Estimates from a network trained on simulations for possibly hypothetical materials (not calculations)

[ML-r2SCAN] tetragonal Hf3Ru2 (I4/mmm): E_form = -0.68 eV per atom
[ML-HSE06] tetragonal NaY2TiO5Cl (P4/nmm): E_form = -3.20 eV per atom
[ML-r2SCAN] tetragonal ordered MgGe0.5Si0.5N2 (I-4): E_form = -1.02 eV per atom
[ML-r2SCAN] La4Au3In (Pmm2): E_form = -0.81 eV per atom
[ML-r2SCAN] monoclinic LiBaB3O6 (P2_1): E_form = -2.76 eV per atom
[ML-r2SCAN] monoclinic TaCu6Pd (C2/m): E_form = -0.01 eV per atom
[ML-r2SCAN] orthorhombic Zr5Mn4CdSnAu2 (Pmmm): E_form = -0.31 eV per atom
[ML-r2SCAN] cubic Ca6ScS8 (Fm-3m): E_form = -2.23 eV per atom